Neural-network predictions for known or invented materials

- SiBr₃ (Imm2): ML-r2SCAN+U+rVV10 electron effective mass along the c axis 1.36 m_e
- BaSr₂Sb₂ (P-3m1): ML-r2SCAN+rVV10 electron effective mass along the c axis 0.73 m_e
- K3NaCr2O8 (P-3m1): ML-r²SCAN electron effective mass along the c axis 10.1 m_e
- LaSF (P-6m2): ML-r²SCAN electron effective mass along the c axis 0.44 m_e